Learned estimates of DFT results for possibly hypothetical materials (not first-principles results):

Task: estimate the ML-r²SCAN+rVV10 with HSE06 band edges result for Fm-3m KF(100) on I-42d AgGaSe2(101).
Answer: valence band step from AgGaSe2 to KF -2.92 eV

Q: What does ML-r²SCAN give for argyrodite-type Ag8SiS6 (Pna2_1, #33)?
A: The clamped-ion permittivity ε_∞ computed with the r2SCAN functional is 7.80.

Q: What does ML-r²SCAN give for the (112) face of W2Ir9Pd (P4/mmm, #123)?
A: The E_surf is 2.68 J m-2.

Q: What does ML-r²SCAN+rVV10 give for a RuO2 (110)/Au (111) junction, fit 2 (remark: this method failed a lab check)?
A: The work of separation is 1.19 J m-2.

Q: What does ML-r²SCAN+rVV10 give for a RuAl (100)/hexagonal MoTe2 (0001) junction (remark: this method failed a lab check)?
A: The work of separation is 2.21 J m-2.

Q: What does ML-r²SCAN give for PbSn on amorphous ZrO2 with 7 O/nm² between them (remark: a learned potential made the glass)?
A: The ideal work of separation with unrelaxed surfaces is 2.91 J m-2.

Task: estimate the ML-r²SCAN and r²SCAN+rVV10 result for Fr2GaF5 (C2/c).
Answer: ε(0) 7.1

Q: What does ML-r²SCAN give for TaNbBiOsO8 (P2/c, #13)?
A: The B_0 is 184 GPa.

Q: What does ML-r²SCAN+rVV10 give for amorphous 43.9In2O3–37.4SiO2–13Ga2O3–5.7Al2O3 (mol%) (remark: a learned potential made the glass)?
A: The formation energy is -2.21 eV/atom.

Task: estimate the ML-r²SCAN with HSE06 band edges result for C on P's site in Rb5AgP2 (P63/mmc) (in the growth that favours it most) (remark: further charges may be stable).
Answer: E_form (E_F at midgap) 3.60 eV

Task: estimate the ML-r²SCAN result for CoBi8Rh2 (C2, #5).
Answer: estimated VBM–CBM gap 0.00 eV

Task: estimate the ML-HSE06 with spin–orbit coupling result for Zn2CdBi4Se6S3 (C2/c, #15).
Answer: hole effective mass m_h* 0.55 m0

Task: estimate the ML-r²SCAN+rVV10 result for amorphous Si44Zn35Pd21 oxide (remark: a learned potential made the glass).
Answer: formation energy -2.23 eV/atom

Task: estimate the ML-r²SCAN result for the (111) face of Cu3Sn8Sb6Au3 (P4mm, #99).
Answer: E_surf 0.47 J m-2

Task: estimate the ML-r²SCAN with HSE06 band edges result for Cl at the S position in SiS2 (silicon disulfide) (P2_1/c, #14) (remark: further charges may be stable).
Answer: E(0/+1) - E_VBM 2.48 eV

Task: estimate the ML-r²SCAN+rVV10 result for C13H14FNO6 (P4bm, #100).
Answer: elastic shear modulus 6.4 GPa

Q: What does ML-r²SCAN give for amorphous 33.3Al2O3–37.3HfO2–29.3SiO2 (mol%) (remark: a learned potential made the glass)?
A: The DC dielectric constant is 9.8.

Q: What does ML-r²SCAN+rVV10 give for RaPb2As2 (R-3m, #166)?
A: The E_form is -0.61 eV/atom.

Q: What does ML-r²SCAN with HSE06 band edges give for Co on Mg's site in SrMg2S3 (P-3m1) (remark: further charges may be stable)?
A: The E(0/+1) - E_VBM is 0.70 eV.

Task: estimate the ML-r²SCAN result for La3CuO (Cmcm, #63).
Answer: estimated VBM–CBM gap 0.00 eV

Q: What does ML-r²SCAN give for Li2MgNi (Pnnm, #58)?
A: The plasma frequency is 4.95 eV.

Task: estimate the ML-r²SCAN+rVV10 with HSE06 band edges result for Zn (0001) in contact with BaO (110).
Answer: φ_Bn 0.63 eV

Q: What does ML-r²SCAN give for the (100) surface of Pd8Ga2V (C2/m)?
A: The E_surf is 1.56 J m-2.

Q: What does ML-r²SCAN+rVV10 give for a CoSi2 (111)/BiGaO3 (001) junction (remark: this method failed a lab check)?
A: The work of separation is 1.47 J m-2.

Task: estimate the ML-r²SCAN result for amorphous Si0.52Mg0.48O0.943N0.385 (remark: a learned potential made the glass).
Answer: estimated E_gap (incl. tail states) 3.29 eV

Task: estimate the ML-r²SCAN result for the (130) surface of BeSbAl (Cmc21) (from the bulk band edges).
Answer: E_vac − E_VBM 4.60 eV

Task: estimate the ML-r²SCAN+rVV10 result for Pb3Ga2Te6 (P3_112, #151).
Answer: B_0 29.0 GPa

Task: estimate the ML-HSE06 result for CaSn2S4 (Pnma, #62).
Answer: electronic dielectric constant 6.38

Task: estimate the ML-HSE06 result for Si2Ce (Fm-3m).
Answer: estimated VBM–CBM gap 0.00 eV

Q: What does ML-r²SCAN with HSE06's shift give for amorphous Hf82La18 oxynitride with 50% N (remark: a learned potential made the glass; this method failed a lab check)?
A: The estimated band gap energy by the Tauc method is 3.20 eV.

Q: What does ML-r²SCAN+D4 give for Bi2TeO6 (P2_1/c, #14)?
A: The ε(0) is 13.7.

Task: estimate the ML-r²SCAN result for amorphous Ga61Hf39 oxide (remark: a learned potential made the glass).
Answer: DC dielectric constant 14.2